Machine-learning estimates (not first-principles results).

GdIn13Se21 (P3) by ML-r2SCAN+rVV10 -> effective mass (holes) 2.01 m_e